Surrogate-model predictions

Mo(110)/cubic CuI(100) was studied in ML-estimated r²SCAN+rVV10 (remark: this method failed a lab check: work of separation), where its work per unit area to separate the interface into two free surfaces equals 1.9 J m-2.

Within ML-estimated r²SCAN+rVV10, TbMg(110)/Mg2Sn(110) (remark: this method failed a lab check: work of separation) is found to have a work per unit area to separate the interface into two free surfaces of 1.51 J m-2.

the wurtzite-type AlN(10−10)/Cd(0001) interface was studied in ML-estimated r²SCAN+rVV10 (remark: this method failed its lab check), where its reversible work per unit area to separate the interface into two free surfaces equals 1.2 J m-2.

Within ML-estimated r²SCAN+rVV10, Cu(100)/SrS(100) (remark: this method failed a lab check: work of separation) is found to have a work per unit area to separate the interface into two free surfaces of 0.89 J m-2.

the Zr-terminated orthorhombic perovskite-type CaZrO3(010)/Ce(111) interface was studied in ML-estimated r²SCAN+rVV10 (remark: this method failed a lab check: a work of adhesion's change between two substrates), where its reversible work per unit area to separate the interface into two free surfaces equals 1.75 J m-2.

Pm-3m ScPt3(100) on Pm-3m ZrIr3(111) was studied in ML-estimated r²SCAN+rVV10, where its work per unit area to separate the interface into two free surfaces equals 4.2 J m-2.

Within ML-estimated r²SCAN+rVV10, Cu(111)/Te(10-10) (remark: this method failed a lab check: work of separation) is found to have a work per unit area to separate the interface into two free surfaces of 1.46 J m-2.

NbIr(100)/PdSe(001) was studied in ML-estimated r²SCAN+rVV10 (remark: this method failed a lab check: work of separation), where its work per unit area to separate the interface into two free surfaces equals 3.79 J m-2.

Within ML-estimated r²SCAN+rVV10, FeP2(001)/hexagonal MoS2(0001) is found to have a work per unit area to separate the interface into two free surfaces of 0.94 J m-2.

Within ML-estimated r²SCAN+rVV10, Pm-3m SrHg(111) on Pmmn RuB2(110) is found to have a work per unit area to separate the interface into two free surfaces of 1.98 J m-2.

Within ML-estimated r²SCAN+rVV10, Pt2Si(112)/Na(110) is found to have a work per unit area to separate the interface into two free surfaces of 1.96 J m-2.

Within ML-estimated r²SCAN+rVV10, V(110)/Si(111) (remark: this method failed a lab check: work of separation) is found to have a work per unit area to separate the interface into two free surfaces of 3.98 J m-2.

Within ML-estimated r²SCAN+rVV10, Fe2B(101)/ZrAl3(001) is found to have a work per unit area to separate the interface into two free surfaces of 3.43 J m-2.

TiAl(101) on Mo-ended Mo3Si(001) (A15 structure) was studied in ML-estimated r²SCAN+rVV10 (remark: this method has passed no lab check, and failed one on pairs that react), where its reversible work per unit area to separate the interface into two free surfaces equals 3.65 J m-2.

Within ML-estimated r²SCAN+rVV10, V3Sb(110)/HfO2(001) [Pbca] (remark: this method failed a lab check: work of separation) is found to have a work per unit area to separate the interface into two free surfaces of 3.09 J m-2.

Within ML-estimated r²SCAN+rVV10, AlN(0001)A/Ar(111) is found to have a work per unit area to separate the interface into two free surfaces of 0.01 J m-2.

Within ML-estimated r²SCAN+rVV10, the scheelite-type SrMoO4(001)/Ce(111) interface (remark: this method failed a lab check: a work of adhesion's change between two substrates) is found to have a reversible work per unit area to separate the interface into two free surfaces of 1.53 J m-2.

Within ML-estimated r²SCAN+rVV10, Ti3InN(100)/LaSeF(10-10) (remark: this method failed a lab check: work of separation) is found to have a work per unit area to separate the interface into two free surfaces of 0.82 J m-2.

Within ML-estimated r²SCAN+rVV10, Al(110)/In(101) is found to have a work per unit area to separate the interface into two free surfaces of 1.26 J m-2.

Within ML-estimated r²SCAN+rVV10, Cu(110)/hexagonal CdS(11-20) (remark: this method failed a lab check: work of separation) is found to have a work per unit area to separate the interface into two free surfaces of 1.43 J m-2.

Within ML-estimated r²SCAN+rVV10, the MnP-type NiGe(011)/Ru(0001) interface (remark: this method has passed no lab check, and failed one on pairs that react) is found to have a reversible work per unit area to separate the interface into two free surfaces of 3.21 J m-2.

ilmenite-type CaSnO3(01-12)/GaP(110) was studied in ML-estimated r²SCAN+rVV10, where its work per unit area to separate the interface into two free surfaces equals 1.23 J m-2.

Fm-3m Au(100) on I41/amd YSi2(101) was studied in ML-estimated r²SCAN+rVV10, where its work per unit area to separate the interface into two free surfaces equals 2.81 J m-2.

Nb3Pt(100)/TmAu(100) was studied in ML-estimated r²SCAN+rVV10, where its work per unit area to separate the interface into two free surfaces equals 3.77 J m-2.

VNi3(001)/TiSi2(001) [Cmcm] was studied in ML-estimated r²SCAN+rVV10, where its work per unit area to separate the interface into two free surfaces equals 4.32 J m-2.

Within ML-estimated r²SCAN+rVV10, the CuAl2-type Mo2B(101)/Cu(111) interface (remark: this method has passed no lab check, and failed one on pairs that react) is found to have a reversible work per unit area to separate the interface into two free surfaces of 3.6 J m-2.

Within ML-estimated r²SCAN+rVV10, the C-terminated antiperovskite-type Ti3AlC(111)/CuPd(110) interface (remark: this method has passed no lab check, and failed one on pairs that react) is found to have a reversible work per unit area to separate the interface into two free surfaces of 3.82 J m-2.

Within ML-estimated r²SCAN+rVV10, CuSe2(010)/Si2N2O(110) (remark: this method failed a lab check: work of separation) is found to have a work per unit area to separate the interface into two free surfaces of 0.78 J m-2.

Within ML-estimated r²SCAN+rVV10, Mg(10-10)/NbGe2(10-10) is found to have a work per unit area to separate the interface into two free surfaces of 1.8 J m-2.

Within ML-estimated r²SCAN+rVV10, CsICl2(01-12)/ZnO(10-10) is found to have a work per unit area to separate the interface into two free surfaces of 0.48 J m-2.

Within ML-estimated r²SCAN+rVV10, hexagonal C(0001)/AlB2(10-11) is found to have a work per unit area to separate the interface into two free surfaces of 0.38 J m-2.

Er(10-11)/Be2C(111) was studied in ML-estimated r²SCAN+rVV10 (remark: this method failed a lab check: work of separation), where its work per unit area to separate the interface into two free surfaces equals 1.84 J m-2.